Calculated results with some random noise added

At the approximate HSE06 level, a vacancy left by a missing Zn atom directly beside substitutional Al on the Ga site in InGaZnO4 (P2/m) (an ordered alloy) (remark: the host may rearrange around Al_Ga–v_Zn(+1); a lower state of Al_Ga–v_Zn(+1) may be missing; Al_Ga–v_Zn can rearrange into a lower defect; the host may rearrange around v_Zn(+1); a lower state of v_Zn(+1) may be missing) shows a complex binding energy, Al_Ga(0) + v_Zn(+1) → Al_Ga–v_Zn(+1) of -0.39 eV.
According to approximate HSE06, a complex of substitutional gallium on the silicon sublattice and hafnium substituting for silicon in low quartz (SiO2) (remark: Ga_Si–Hf_Si(-1) is lower with its parts further apart) has a reaction energy gain for Ga_Si(-1) + Hf_Si(0) → Ga_Si–Hf_Si(-1) of -0.24 eV.
According to approximate HSE06, substitutional Al on the Hf site with N at a site normally held by O as its nearest neighbour in monoclinic HfO2 (remark: Al_Hf–N_O(+4) has rearranged away from the named sites) has a binding energy (positive if they attract) (Al_Hf(0) + N_O(+4) → Al_Hf–N_O(+4)) of 3.23 eV.
At the approximate HSE06 level, Si on Y's site next to a vacancy of Y in cubic Y2O3 (remark: the host may rearrange around Si_Y–v_Y(0)) shows a neutral-state association energy of 5.01 eV.